Surrogate-model predictions

{"formula": "CuAu-I ordered InGaAs2", "sg": "P-4m2", "case": "Sc at a site normally held by In next to Mn on the In sublattice, an ordered alloy", "xc": "estimated HSE06", "binding energy of the complex formed via Mn_In(0) + Sc_In(0) → Mn_In–Sc_In(0) [eV]": 0.01}
{"formula": "α-quartz SiO2", "case": "P_Si-Cu_i complex", "xc": "ML-estimated HSE06", "binding energy in the neutral charge state [eV]": 3.88}
{"formula": "C", "sg": "Fd-3m", "case": "single N interstitial and the Al_C substitutional defect on neighbouring sites", "xc": "estimated HSE06", "fixed-charge binding energy for Al_C(-1) + N_i(+1) → Al_C–N_i(0) [eV]": 2.55}
{"formula": "anatase TiO2", "case": "C_O-Ge_Ti pair", "xc": "estimated HSE06", "binding energy evaluated at the conduction band's bottom [eV]": 0.39}
{"formula": "bixbyite In2O3", "case": "C at an In site next to a F interstitial", "xc": "ML-estimated HSE06", "binding energy (positive if they attract) (Fermi level at the host's own trapped hole's level) [eV]": 0.86}
{"formula": "zinc-blende InP", "sg": "F-43m", "case": "I on P's site next to Te on P's site", "xc": "ML-estimated HSE06", "binding energy in the neutral charge state [eV]": -0.09}
{"formula": "monoclinic ZrO2", "sg": "P21/c", "case": "N on O's site next to interstitial Cr", "xc": "ML-predicted HSE06", "binding energy (positive if they attract) (Fermi level at the host's own trapped hole's level) [eV]": -1.91}
{"formula": "zinc-blende GaAs", "case": "Cu on Ga's site next to interstitial Ni", "xc": "surrogate HSE06", "binding energy (positive if they attract) (Cu_Ga(-1) + Ni_i(0) → Cu_Ga–Ni_i(-1)) [eV]": 0.74}